Throughout this document, values are a machine-learned model's estimates of what the named functional would produce, not calculations or measurements. Some random noise has been added.

When an extra Pd atom between lattice sites at the buried interface of RhGe-covered Si(001) (remark: an idealized interface) is treated with estimated r2SCAN, the segregation energy per dopant atom is -1.3 eV.
Our estimated r2SCAN estimate of the segregation energy per dopant atom for P substituting for Ge at an interface site in the Cu/Ge(110) stack (remark: an idealized interface) is -1.14 eV.
For interstitial Mn at the interface between YPb2 (relaxed from COD 1523371) and Si(111) (remark: an idealized interface), we find the estimated r2SCAN interface segregation energy (lowest-energy interface site minus semiconductor bulk site) to be -0.68 eV.
When the BeAu/Si(001) heterointerface hosting C occupying one Si site (remark: an idealized interface) is treated with estimated r2SCAN, the best-site segregation energy is about -0.6 eV.
System: a single Al interstitial at the interface of TaPt3 (relaxed from COD 1523695) on Si(110) (remark: an idealized interface); functional: estimated r2SCAN; interface segregation energy (lowest-energy interface site minus semiconductor bulk site): about -3.6 eV.
